cubic Cr2MgSe4 (Fd-3m, No. 227), neutral Cr monovacancy, Cr-rich chemical potentials / ML-r2SCAN / E_f 4.49 eV
hexagonal Re7CN2 (P63/mmc, No. 194), neutral N monovacancy, N-rich chemical potentials / ML-r2SCAN / E_f 1.49 eV
BaLa2CuO5 (P4/mbm), neutral O vacancy, O-rich / ML-r2SCAN / E_f 3.73 eV
orthorhombic silver titanate (P212121, No. 19), neutral Ag monovacancy, Ag-rich chemical potentials / ML-r2SCAN / E_f 0.76 eV
triclinic HgNa2GeSe2S2 (P1, No. 1), neutral Na monovacancy, Na-rich chemical potentials / ML-r2SCAN / E_f 3.13 eV
monoclinic Fe17Rb13O32 (C2, No. 5), neutral Fe monovacancy, Fe-rich chemical potentials / ML-r2SCAN+U / E_f 5.52 eV
triclinic Ti4Al6Te2Pd2N3 (P1, No. 1), neutral Te monovacancy, Te-rich chemical potentials / ML-r2SCAN / E_f 1.95 eV
Eu6Ga3AgGe3Au (P3m1), neutral Ga vacancy, Ga-rich / ML-r2SCAN / E_f 1.61 eV
rhombohedral Ag3Rb9Sb2I6 (R-3m, No. 166), neutral I monovacancy, I-rich chemical potentials / ML-r2SCAN+rVV10 / E_f 3.78 eV
Tb2Rh2In (C2/c), neutral Tb vacancy, Tb-rich / ML-r2SCAN / E_f 3.31 eV
hexagonal CoY4OSe6 (P63mc, No. 186), neutral O monovacancy, O-rich chemical potentials / ML-r2SCAN / E_f 6.18 eV
monoclinic WRaO4 (P21/c, No. 14), neutral O monovacancy, O-rich chemical potentials / ML-r2SCAN / E_f 5.18 eV
tetragonal CaGeSb2 (P4/nmm, No. 129), neutral Ca monovacancy, Ca-rich chemical potentials / ML-r2SCAN / E_f 3.10 eV
Nb8Ti25Si15 (I422), neutral Ti vacancy, Ti-rich / ML-r2SCAN / E_f 0.48 eV
ZrNbS4 (P-3m1), neutral S vacancy, S-rich / ML-r2SCAN+rVV10 / E_f 2.53 eV
orthorhombic GaTi2N (Cmcm, No. 63), neutral N monovacancy, N-rich chemical potentials / ML-r2SCAN / E_f 4.21 eV